These calculated values have been blurred a little, so none is exact

Crystal & Space group & System & Theory & Remark & Result \\
\hline
cuprite copper(I) oxide & - & N-for-O substitution neighboring a Na-for-Cu substitution & approximate HSE & - & complex binding energy ((N_O–Na_Cu)⁻ formed from N_O⁻ + Na_Cu⁰, positive = bound) -1.06 eV \\
o-hafnia & Pca2₁, no. 29 & vacancy on the O sublattice neighboring a vacancy on the O sublattice & approximate HSE & - & complex binding energy ((V_O–V_O)²⁻ formed from V_O⁻ + V_O⁻, positive = bound) 0.61 eV \\
wurtzite gallium(III) nitride & - & Sc-for-Ga substitution neighboring Be at an interstitial site & approximate HSE & - & complex binding energy (neutral pair from neutral constituents, positive = bound) 0.47 eV \\
c-silicon & - & B at a substitutional site neighboring Co at an interstitial site & approximate HSE & - & complex binding energy (neutral pair from neutral constituents, positive = bound) 1.64 eV \\
α-quartz GeO2 & P3121 & F on O's site next to a vacancy of Ge & approximate HSE & F_O–v_Ge can rearrange into a lower defect; v_Ge can rearrange into a lower defect & complex binding energy (neutral pair from neutral constituents, positive = bound) 3.95 eV \\
w-aluminum nitride & - & Ca-for-Al substitution neighboring H at an interstitial site & approximate HSE & - & complex binding energy ((Ca_Al–Hᵢ)⁺ formed from Ca_Al⁰ + Hᵢ⁺, positive = bound) 1.48 eV \\
ordered Hf₀.₅Zr₀.₅O₂ & Pc, no. 7 & La-for-Hf substitution neighboring an Y-for-Zr substitution, ordered mixed crystal & approximate HSE & the host may rearrange around La_Hf(+1) & complex binding energy ((La_Hf–Y_Zr)⁰ formed from La_Hf⁺ + Y_Zr⁻, positive = bound) 0.67 eV \\
zinc-blende indium(III) phosphide & - & Zn-for-In substitution neighboring a vacancy on the P sublattice & approximate HSE & - & complex binding energy (Fermi energy at mid-gap, positive = bound) 1.1 eV \\
IGZO (InGaZnO₄) & P2/m, no. 10 & F-for-O substitution neighboring a W-for-In substitution, ordered mixed crystal & approximate HSE & - & complex binding energy ((F_O–W_In)³⁺ formed from F_O⁺ + W_In²⁺, positive = bound) -0.72 eV \\
A-lanthana & - & F-for-O substitution neighboring a vacancy on the La sublattice & approximate HSE & F_O–v_La can rearrange into a lower defect & complex binding energy ((F_O–V_La)⁴⁻ formed from F_O⁻ + V_La³⁻, positive = bound) 0.12 eV \\
4H-silicon carbide & - & C self-interstitial neighboring H at an interstitial site & approximate HSE & - & complex binding energy ((Cᵢ–Hᵢ)⁺ formed from Cᵢ⁰ + Hᵢ⁺, positive = bound) 2.82 eV \\
C & Fd-3m & Mg on C's site next to S on C's site & approximate HSE & - & complex binding energy ((Mg_C–S_C)⁺ formed from Mg_C⁻ + S_C²⁺, positive = bound) 3.91 eV \\
rhombohedral LaAlO3 & R-3c & vacancy of O next to a vacancy of O & approximate HSE & - & complex binding energy (Fermi energy at the valence band edge, positive = bound) -0.01 eV \\
zinc-blende Si₀.₅Ge₀.₅ & - & Ga-for-Si substitution neighboring a Sn-for-Ge substitution, ordered mixed crystal & approximate HSE & Sn_Ge(0) can rearrange into a lower defect & complex binding energy ((Ga_Si–Sn_Ge)⁻ formed from Ga_Si⁻ + Sn_Ge⁰, positive = bound) -0.32 eV \\
monoclinic ZrO2 & P21/c & interstitial H next to interstitial H & approximate HSE & - & complex binding energy ((Hᵢ–Hᵢ)⁰ formed from Hᵢ⁻ + Hᵢ⁺, positive = bound) 0.68 eV \\